Within ML-HSE06 on a learned potential's paths, Ba diffusion via vacancies in Ba₄Br₆Cs₂O₅W [P-1] (ion charge: 2, path: the easiest) is found to have an E_m of 0.97 eV.
Within ML-HSE, Cl₇Cs₃Pu [Cm] is found to have an estimated E_gap of 2.68 eV.
the junction between β-(AlₓGa₁₋ₓ)₂O₃ (x = 0.125) and β-In₂O₃ grown on β-Ga₂O₃(−201) was studied in an ML model of a dielectric-dependent hybrid+SOC (remark: this method failed a lab check), where its conduction band offset E_c(β-In₂O₃) − E_c(β-Al₀.₂₅Ga₁.₇₅O₃) equals -1.17 eV.
BiCu₂O₆V [Pnma] was studied in ML-r²SCAN+rVV10, where its estimated E_gap equals 1.21 eV.
the Cd(0001)/monolayer MoS₂ junction was studied in ML-r²SCAN+rVV10, where its rigid work of separation equals 0.49 J m⁻².
Within ML-r²SCAN+rVV10, amorphous Ge₂₃Se₅₀Si₂₇ (remark: a learned potential made the glass) is found to have an energy of formation ΔE_f of -0.19 eV/atom.
BN(0001) [P6₃/mmc] with a CaZn₂As₂(10-11) [P-3m1] overlayer was studied in ML-r²SCAN+rVV10 (remark: this method failed a lab check), where its interface separation energy equals 0.35 J m⁻².
Within ML-r²SCAN+rVV10, BL Al₂Se₃ (remark: this method failed a lab check) is found to have a separation work of 0.248 J m⁻².
B₆Pd₈Sr₂Ta₃ [P4/mmm] was studied in ML-GGA-PBEsol, where its shear modulus G equals 71 GPa.
Within ML-r²SCAN, Al₅B₈BiCd₂ [P3m1] is found to have a formation energy per atom of -0.14 eV/atom.
N₄ReSbY₆ [P-3m1] was studied in ML-r²SCAN, where its formation energy per atom equals -1.38 eV/atom.
Ga₇InMn₄O₃₂Sb₄ [P6₃mc] was studied in ML-HSE, where its estimated E_gap equals 1.26 eV.
Within ML-HSE, Sr2YCrO5 [P4/nmm] is found to have an estimated E_gap of 3.34 eV.
amorphous As₅Ge₉Nb₁₃Se₇₃ was studied in ML-r²SCAN with HSE06's shift (remark: a learned potential made the glass; this method failed a lab check), where its estimated Tauc gap equals 1.49 eV.
A (141) slab of O₆V₂Zr [Pbcn] was studied in ML-r²SCAN, where its ΔE_H* (r2SCAN) equals -0.60 eV.
Within ML-r²SCAN with HSE06 band edges, a N_{O} center in BeCdO₂ [P2₁/c] (defect formation energy minimized over growth conditions) (remark: further charges may be stable) is found to have a formation energy with the Fermi level at midgap of 3.47 eV.